{"formula": "CuSc3O5", "sg": "P21/m, #11", "case": "V(O)⁰ center", "xc": "ML-DFT (r2SCAN)", "net magnetic moment of the vacancy supercell relative to the pristine supercell [μB]": -0.003}
{"formula": "RaNb2O6", "sg": "Cmce, #64", "xc": "ML-DFT (r2SCAN)", "Debye temperature TD [K]": 405}
{"formula": "Co86Zn9Al5 metallic glass", "xc": "ML-DFT (r2SCAN)", "remark": "a learned potential made the glass", "bond length (mean) [Å]": 2.520}
{"formula": "Si14H17N3O2", "sg": "P-1, #2", "xc": "ML-r2SCAN+rVV10 shifted to the HSE06 gap", "static index of refraction (electronic only)": 2.01}
{"formula": "Au3Cu", "sg": "R-3, #148", "xc": "ML-DFT (r2SCAN)", "CIELAB lightness L*": 83.0}
{"formula": "Ag16Zn3P8", "sg": "F-43m, #216", "xc": "ML-r2SCAN+rVV10", "E_coh [eV/atom]": 3.00}
{"formula": "Ba10As5IBr4", "sg": "R-3m, #166", "xc": "ML-r2SCAN+rVV10", "effective electron mass in the c direction [m_0]": 0.58}
{"formula": "Ti2VN3", "sg": "Pnma, #62", "xc": "ML-DFT (r2SCAN)", "magnetization M [Bohr magnetons per atom]": 0.000}
{"formula": "CaZr(ScO3)2", "sg": "R-3, #148", "xc": "ML-DFT (r2SCAN)", "mh* (DOS) [m_0]": 6.2}
{"formula": "InPdSn5", "sg": "P23", "xc": "ML-DFT (r2SCAN)", "T_lum (film thickness 10 nm) [%]": 13.4}
{"formula": "Ba3RhIr2", "sg": "I4mm, #107", "xc": "ML-DFT (r2SCAN)", "plasma frequency along the direction where it is lowest [eV]": 1.26}
{"formula": "Cs22Ag3Au8I9Br10", "sg": "C2/m, #12", "xc": "ML-r2SCAN+rVV10 shifted to the HSE06 gap", "estimated E_onset − Eg [eV]": 0.141}
{"formula": "YAu3", "sg": "Fm-3m, #225", "xc": "ML-DFT (r2SCAN)", "calculated density [g/cc]": 14.2}
{"formula": "CaSnO", "sg": "P4/mmm, #123", "xc": "ML-DFT (r2SCAN)", "calculated density [g/cc]": 4.87}
{"formula": "GeSiTeO", "sg": "Pmc21, #26", "xc": "ML-r2SCAN shifted to the HSE06 gap", "birefringence Δn at long wavelengths": 0.78}
{"formula": "Zr10Sn3N3", "sg": "P-62m, #189", "xc": "ML-DFT (r2SCAN)", "Im ε_inter at ħω = 0.5 eV": 57}